Calculated results with some random noise added

monoclinic HfO2 in #14, (Ta_Hf + In_Hf) complex by approximate HSE06 hybrid DFT => transition level above valence band (-1/-2) 5.45 eV
ordered Hf0.5Zr0.5O2 in #7, (Y_Zr + Ti_Hf) complex, alloy in an ordered configuration by approximate HSE06 hybrid DFT => transition level above valence band (-1/-2) 3.6 eV
diamond-cubic Ge, (H_i + v_Ge) complex by approximate HSE06 hybrid DFT => transition level above valence band (-2/-3) 0.61 eV
diamond cubic Si in #227, (N_i + C_Si) complex by approximate HSE06 hybrid DFT => transition level above valence band (+1/0) 0.94 eV
4H-SiC in P63mc, vanadium (V, which isn't a vacancy) on Si's site next to interstitial H by approximate HSE06 hybrid DFT => transition level above valence band (0/-1) 2.24 eV
InGaZnO4 in #10, (v_In + N_O) complex, alloy in an ordered configuration by approximate HSE06 hybrid DFT (remark: N_O–v_In(+2) may not be converged) => transition level above valence band (+2/+1) 2.23 eV